Estimated by a model fitted to DFT

Q: What does ML-r2SCAN+rVV10 give for hexagonal Zr3Al3C5(0001) grown on hexagonal Co(10-11)?
A: The work of separation is 3.2 J/m².

Task: estimate the ML-r2SCAN+rVV10 result for tetragonal ZnGeAs2(100) grown on tetragonal Pb2ZrTiO6(110) [perovskite (100)].
Answer: work of separation 1.2 J/m²

Q: What does ML-r2SCAN+rVV10 give for MAX-phase V2GaC(0001) grown on trigonal Te(10-10) (remark: this method failed a lab check: work of separation)?
A: The work of separation is 3.4 J/m².

Task: estimate the ML-r2SCAN+rVV10 result for Pm-3m TmIn3(110) on Pnma SrSnO3(001) (remark: this method failed a lab check: work of separation).
Answer: work of separation 2.2 J/m²

Task: estimate the ML-r2SCAN+rVV10 result for CsCl-type NdZn(100) grown on tetragonal CuGaS2(110) (remark: this method failed a lab check: work of separation).
Answer: work of separation 2.1 J/m²

Q: What does ML-r2SCAN+rVV10 give for tetragonal CuGaS2(110) grown on monoclinic Cu2SiSe3(010)?
A: The work of separation is 1.3 J/m².

Q: What does ML-r2SCAN+rVV10 give for B2 VTc(100) grown on cubic YSb(100)?
A: The work of separation is 3.7 J/m².

Q: What does ML-r2SCAN+rVV10 give for cubic NaCl(100) grown on tetragonal Sr2TiO4(001)?
A: The work of separation is 0.9 J/m².

Q: What does ML-r2SCAN+rVV10 give for rock-salt NaI(100) grown on cubic CdTe(110)?
A: The work of separation is 0.2 J/m².

Q: What does ML-r2SCAN+rVV10 give for Ce(001) on TiSi2(111) (C54 structure) (remark: this method has passed no lab check, and failed one on pairs that react)?
A: The work of separation is 2.7 J/m².

Task: estimate the ML-r2SCAN+rVV10 result for bcc V(100) grown on tetragonal InGaAs2(001) [zincblende (100)] (remark: this method failed a lab check: work of separation).
Answer: work of separation 3.2 J/m²

Task: estimate the ML-r2SCAN+rVV10 result for Fm-3m Ar(100) on R-3m LiRhO2(0001).
Answer: work of separation 0.1 J/m²

Q: What does ML-r2SCAN+rVV10 give for CrB-type NiB(010) grown on β-Mo2N(101)?
A: The work of separation is 3.9 J/m².

Q: What does ML-r2SCAN+rVV10 give for Pm-3m RuAl(110) on Pm-3m TiTc(110)?
A: The work of separation is 5.6 J/m².

Q: What does ML-r2SCAN+rVV10 give for cubic LaNi2(100) grown on tetragonal NiSi3P4(100) (remark: this method failed a lab check: work of separation)?
A: The work of separation is 3.3 J/m².

Q: What does ML-r2SCAN+rVV10 give for rock-salt InTe(111) grown on cubic MgPd(100)?
A: The work of separation is 2.1 J/m².

Q: What does ML-r2SCAN+rVV10 give for NiAl(110) bonded to ZrN(001) (rock salt type) (remark: this method has passed no lab check, and failed one on pairs that react)?
A: The work of separation is 2.4 J/m².

Task: estimate the ML-r2SCAN+rVV10 result for C15 HfMo2(110) grown on monoclinic ZrSe3(001) (remark: this method failed a lab check: work of separation).
Answer: work of separation 3.3 J/m²

Task: estimate the ML-r2SCAN+rVV10 result for Ca(111) on YAlO3(010) (orthorhombic perovskite structure) (remark: this method failed a lab check: a work of adhesion's change between two substrates).
Answer: work of separation 2.7 J/m²

Q: What does ML-r2SCAN+rVV10 give for P63/mmc La(0001) on Fm-3m Ag(100)?
A: The work of separation is 2.1 J/m².

Q: What does ML-r2SCAN+rVV10 give for WC-type MoP(10-10) grown on monoclinic Ta2Te3(20-1)?
A: The work of separation is 0.5 J/m².

Task: estimate the ML-r2SCAN+rVV10 result for α2-Ti3Al(0001) grown on rock-salt NdS(100).
Answer: work of separation 2 J/m²

Task: estimate the ML-r2SCAN+rVV10 result for L10 NbIr(101) grown on rock-salt LaBi(100).
Answer: work of separation 2.2 J/m²

Q: What does ML-r2SCAN+rVV10 give for fcc Pt(111) grown on cubic Co2MnSi(110)?
A: The work of separation is 4.6 J/m².

Q: What does ML-r2SCAN+rVV10 give for tetragonal CsAgO(110) grown on trigonal SnS2(0001)?
A: The work of separation is 0.4 J/m².

Q: What does ML-r2SCAN+rVV10 give for Pd(111) bonded to Ti2N(110) (anti-rutile type) (remark: this method has passed no lab check, and failed one on pairs that react)?
A: The work of separation is 4.3 J/m².

Task: estimate the ML-r2SCAN+rVV10 result for Fd-3m Gd2Sn2O7(110) on Fd-3m Ca2Nb2O7(110).
Answer: work of separation 2.6 J/m²

Task: estimate the ML-r2SCAN+rVV10 result for orthorhombic Nb2B3(111) grown on cubic TaN(100).
Answer: work of separation 3.3 J/m²

Q: What does ML-r2SCAN+rVV10 give for tetragonal HfO2(100) grown on tetragonal ZrO2(001)?
A: The work of separation is 2.3 J/m².

Q: What does ML-r2SCAN+rVV10 give for Fm-3m Ag(110) on Fd-3m LaPt2(110)?
A: The work of separation is 2.1 J/m².

Task: estimate the ML-r2SCAN+rVV10 result for R-3 SbI3(10-11) on Ibam Ba2ZnSb2(010).
Answer: work of separation 0.5 J/m²

Q: What does ML-r2SCAN+rVV10 give for Pbcn Mo2C(010) on Pcca BiGaO3(010) (remark: this method failed a lab check: work of separation)?
A: The work of separation is 1.8 J/m².